In0.875Ga0.125As/In0.25Al0.75As0.375Sb0.625 on InAs(110) by ML-HSE06 + spin-orbit coupling (remark: this method failed a lab check) => valence-band edge of In0.875Ga0.125As above that of In0.25Al0.75As0.375Sb0.625 -0.14 eV
junction between HgxCd1−xS (x = 0.0625) and In0.8125Al0.1875P0.6875Sb0.3125 grown on InP(001) by ML-HSE06 + spin-orbit coupling (remark: this method failed a lab check) => conduction-band edge of In0.8125Al0.1875P0.6875Sb0.3125 above that of Hg0.0625Cd0.9375S 0.49 eV